an ML model of a learned potential gives amorphous As84Ti10Sc6 oxynitride with 9% N a density of 3.78 g/cm³. ML-r2SCAN+rVV10 with HSE06 band edges predicts that monolayer h-BN on ZrSiSe (remark: this method failed a lab check) has an electron barrier of 3.78 eV. ML-DFT-r2SCAN predicts that GaZr₂C₃ in Immm has a plasma energy in r2SCAN of 4.47 eV. ML-r2SCAN with HSE06's shift gives amorphous Ge55Nb23La22 oxide (remark: a learned potential made the glass; this method failed a lab check) an estimated Tauc gap of 4.69 eV. ML-r2SCAN+rVV10 gives monolayer antimonene on Ru(10-11) a unrelaxed work of separation of 2.75 J/m². ML-r2SCAN+rVV10 gives amorphous Ga56Ag30Zn14 oxide (remark: a learned potential made the glass) a formation energy of -1.62 eV/atom. ML-DFT-HSE06 gives ordered Sr₀.₅Ca₀.₅Te₀.₅Se₀.₅ in P6₃mc an estimated band gap of 2.44 eV. ML-r2SCAN with HSE06 band edges predicts that substitutional Cl on the O site (Cl_O) in V₂O₅ in Cc (remark: further charges may be stable) has a transition level above valence band (+1/0) of 2.38 eV.